ScGe/6H-SiC(0001̄) interface
functional: ML-r²SCAN with HSE06 band edges
remark: this method failed a lab check
Φ_Bn: 1.25 eV

TaB2 on CdTe(001)
functional: ML-r²SCAN with HSE06 band edges
remark: this method failed a lab check
Φ_Bn: 0.30 eV

IrSn2 on AlGaAs2(110)
functional: ML-r²SCAN with HSE06 band edges
remark: this method failed a lab check
Φ_Bn: 1.01 eV

AuCu/Ge(110) interface
functional: ML-r²SCAN with HSE06 band edges
remark: this method failed a lab check
Φ_Bn: 0.62 eV